# Surrogate-model predictions for real and hypothetical materials (not calculations)

Within ML-r2SCAN+rVV10, monoclinic Pa1 Rb3 S6 Sr2 [C2/m] is found to have a formation energy per atom of -2.02 eV per atom.

The (210) surface plane of cubic Ba1 Ir1 Sb1 [P2₁3] was studied in ML-r2SCAN+rVV10, where its specific surface energy equals 0.98 J m-2.

orthorhombic O4 Ra1 Y2 [Cmcm] was studied in ML-r2SCAN, where its static dielectric constant ε_0 equals 20.6.

The (22-1) surface of Nd8O9Se3 [P21/m] was studied in ML-r2SCAN (remark: 4f levels left out), where its ionisation energy equals 4.58 eV.

Within ML-r2SCAN+rVV10, monoclinic Ag1 Ca1 Cl3 [C2/m] is found to have a bulk modulus of 24.8 GPa.

Within ML-r2SCAN, crystalline W3TaC4 on amorphous ZrO2 with 7 O/nm² between them (remark: a learned potential made the glass) is found to have an unrelaxed W_sep of 2.73 J m-2.

A N-on-C antisite (NC) in monoclinic C₁₂H₁₃NO₅ [P2₁] was studied in ML-DD-RSH-CAM (remark: further charges may be stable), where its (1+/0) donor level above the valence band equals 2.11 eV.

Within ML-r2SCAN with HSE06 band edges, Ni2Ga3 on CdZnTe2(001) (remark: this method failed a lab check) is found to have an n-type Schottky barrier height of 0.65 eV.

Within ML-r2SCAN, trigonal Cs7 O15 P1 Ru3 [P3₂21] is found to have an electron effective mass of 27.0 m_0.

Within an ML model of a dielectric-dependent hybrid + SOC, the Ba₀.₅Ca₀.₅Hf₀.₂₅Sn₀.₇₅O₃–SrZrₓTi₁₋ₓO₃ (x = 0.75) heterointerface, strained to KNbO₃ (001) (remark: this method failed a lab check) is found to have a valence band step from SrZr₀.₇₅Ti₀.₂₅O₃ to Ba₀.₅Ca₀.₅Hf₀.₂₅Sn₀.₇₅O₃ of -0.39 eV.

Within ML-DD-RSH-CAM, a C-on-H antisite (CH) in triclinic C₁₆H₂₂STi [P-1] (remark: further charges may be stable) is found to have a (1+/0) donor level above the valence band of 1.80 eV.

P2₁/c LaTaO₄(100)/I4/mcm TlInSe₂(100) was studied in ML-r2SCAN+rVV10 (remark: this method failed a lab check), where its work of separation equals 0.42 J m-2.

Within ML-r2SCAN, hexagonal Co4 Pd16 Ta15 Ti5 [P6₃/mmc] is found to have a bulk modulus of 207 GPa.

Within ML-r2SCAN with HSE06 band edges, the ZrGa₂–BAs(001) interface (remark: this method failed a lab check) is found to have an n-type Schottky barrier height of 1.09 eV.

Within ML-r2SCAN, largely disordered WPt on amorphous Al2O3 with 2 O/nm² between them (remark: a learned potential made the glass; this method failed a lab check) is found to have an eWF of 4.78 eV.

Within ML-r2SCAN+rVV10, tetragonal (C₆H₈N₄)F₂ [P-4m2] is found to have a m_h of 4.0 m_0.

Within ML-r2SCAN with HSE06 band edges, an Al atom occupying a Ge lattice site (AlGe) in orthorhombic Ga2 Ge1 O5 [Cmcm] (remark: further charges may be stable) is found to have a (0/1−) acceptor level above the valence band of 1.40 eV.

Within ML-r2SCAN, gold in titanium at 750 K is found to have an intergranular segregation free energy of -0.33 eV.

monoclinic Bi1 Ce1 Li2 Se4 [P2/m] was studied in ML-r2SCAN, where its electron effective mass equals 0.43 m_0.

Within ML-r2SCAN+rVV10, monoclinic Ce2 Rb3 S6 Sn1 [C2/m] is found to have a formation energy per atom of -1.71 eV per atom.

Within ML-r2SCAN+rVV10, Pnnm FeP₂(101)/Fm-3m Cu(100), coincidence cell 4 (remark: this method failed a lab check) is found to have a work of separation of 3.04 J m-2.

Within ML-r2SCAN+rVV10 with HSE06 band edges, a Fm-3m PbS(110)/Fd-3m ZnRh₂O₄(110) stack, coincidence cell 2 is found to have a valence band step from ZnRh₂O₄ to PbS of 0.95 eV.

a Fm-3m KF(100)/I4/mmm Sr₃Ti₂O₇(001) stack was studied in ML-r2SCAN+rVV10 with HSE06 band edges, where its valence band step from Sr₃Ti₂O₇ to KF equals -3.87 eV.

Within an ML model of a learned potential, a-Al₀.₈₃Si₀.₁₄Ti₀.₀₃O₁.₅₈ is found to have a volumetric mass density of 2.84 g cm⁻³.

The (013) surface plane of monoclinic Ca1 Co2 Sb2 [P2₁/c] was studied in ML-r2SCAN, where its vacuum work function equals 4.03 eV.

Within ML-r2SCAN+rVV10, monoclinic Br2 Rb1 Tl1 [C2/m] is found to have a predicted bandgap of 3.59 eV.

Within an ML model of a dielectric-dependent hybrid + SOC, β-In0.25Ga1.75O3/β-Al0.5In0.5GaO3 on β-Al0.5Ga1.5O3(010) (remark: this method failed a lab check) is found to have a valence band step from β-Al₀.₅In₀.₅GaO₃ to β-In₀.₂₅Ga₁.₇₅O₃ of -0.25 eV.

Cu as a dilute alloying solute in cubic Ir [Im-3m] was studied in ML-r2SCAN, where its heat of solution ΔH_sol from the pure element equals 0.46 eV.

Within ML-PBEsol, the (11-1) surface plane of monoclinic Ga3 Rh3 Sc1 [C2/m] is found to have a vacuum work function of 4.12 eV.

a-Se₀.₅₉Si₀.₂₇Sb₀.₁₄ was studied in an ML model of a learned potential, where its volumetric mass density equals 3.63 g cm⁻³.

Be5Zn8Te5Se8 [F-43m] was studied in ML-r2SCAN, where its average linear thermal expansion coefficient at 300 K equals 8.8 ppm/K.

CaSnSbSe3 [P21/m] was studied in ML-r2SCAN, where its electron effective mass equals 0.32 m_0.